Compound & Space group & System & Theory & Remark & Result \\
\hline
TiMn$_4$NbCo$_4$W$_2$ & No. 2 & (01$\bar{2}$) surface & ML-r2SCAN & - & E$_{surf}$ 2.56 J/m^2 \\
β-Al0.75Ga1.25O3/β-Al1.5Ga0.5O3 on β-Ga2O3(−201) & - & - & an ML model of a dielectric-dependent hybrid+SOC & this method failed a lab check & E$_v$(β-Al$_{0.75}$Ga$_{1.25}$O$_3$) - E$_v$(β-Al$_{1.5}$Ga$_{0.5}$O$_3$) 0.25 eV \\
CrThF$_6$ & No. 139 & - & ML-r2SCAN+U & - & effective mass of electrons 4.8 m_e \\
Zr$_3$Ni$_3$As$_4$ & No. 220 & (100) surface, from the bulk band edges & ML-r2SCAN & - & IP 4.58 eV \\
LiAl$_5$Cd$_4$Se$_4$S$_8$ & No. 1 & - & ML-r2SCAN & - & bulk modulus B 41.4 GPa \\
Mg4AlGa12Co3 & P31m & - & ML-r2SCAN & - & estimated band gap E$_g$ 0.00 eV \\
SrAg$_8$Pb$_3$F$_{28}$ & No. 15 & - & ML-r2SCAN and HSE06 & - & static k value 11.1 \\
YScRhIr & F-43m & - & ML-r2SCAN & - & plasma frequency 3.84 eV \\
PrCrSe3 & Pnma & (100) surface & ML-r2SCAN+rVV10 & - & E$_{surf}$ 0.85 J/m^2 \\
CdCuPb3AuSe8 & P21/m, no. 11 & Cu-site vacancy & ML-r2SCAN+rVV10 with HSE06 band edges & further charges may be stable & transition level ε(0/-) measured from the VBM 0.04 eV \\
a-SiO$_2$/a-HfO$_2$ (oxide layer: 75% Ta + 25% Pr) & - & - & ML-r2SCAN & a learned potential made the glass; this method failed a lab check; the HfO2 is largely crystalline & threshold voltage shift -0.241 V \\
TiNi$_{14}$Ge & No. 123 & - & ML-r2SCAN & - & plasma frequency 3.20 eV \\
K$_8$Sr$_8$BiV$_7$O$_{32}$ & No. 1 & - & ML-r2SCAN & - & formation energy from the elements -2.73 eV/atom \\
Nb2Se3 on InAlP2(001) & - & - & ML-r2SCAN & - & γ$_{int}$ 0.71 J/m^2 \\
SrLa2Se4 & I-42d & - & ML-r2SCAN+rVV10 & without LO-TO splitting & top zone-centre optical mode 177 1/cm \\
YRh on SiGe(001) & - & - & ML-r2SCAN & - & γ$_{int}$ -0.25 J/m^2 \\
K$_2$LiAsO$_4$ & No. 61 & - & ML-r2SCAN & - & effective hole mass 14.3 m_e \\
TiTaO4 & C2221 & (101) surface & ML-r2SCAN & - & IP 4.25 eV \\
AgTaO$_3$/CaTiO$_3$ heterojunction on Y$_{0.5}$Bi$_{0.5}$GaO$_3$(001) & - & - & an ML model of a dielectric-dependent hybrid+SOC & this method failed a lab check & E$_c$(CaTiO$_3$) - E$_c$(AgTaO$_3$) 0.04 eV \\
LiIn(CO3)2 & R-3 & - & ML-r2SCAN & - & isotopically pure average lattice thermal conductivity at 300 K (r2SCAN, BTE) 4.3 W m⁻¹ K⁻¹ \\
Cr4WBr4 (chromium tungsten bromide) & C2/c, #15 & - & ML-r2SCAN & without LO-TO splitting & top zone-centre optical mode 311 1/cm \\
MgFeCl$_5$ & No. 15 & - & ML-r2SCAN+U+rVV10 & - & effective mass of electrons 25.8 m_e \\
BaCrTeO6 & C2 & - & ML-r2SCAN & without LO-TO splitting & top zone-centre optical mode 713 1/cm \\
Ba$_3$MgNb$_2$O$_9$ (01$\bar{1}$1)/tetragonal BaTiO$_3$ (100) junction, lattice match 3 & - & - & ML-r2SCAN+rVV10 & this method failed a lab check & ideal work of separation 2.80 J/m^2 \\